Crystal, Symmetry, Method, Result
triclinic Li8OBr3F3, P1, ML-r2SCAN with spin–orbit coupling, spin splitting of the conduction band 0.0 meV
Zr2RhIr, Pmmn, ML-r2SCAN meta-GGA, elastic anisotropy (universal index) 0.87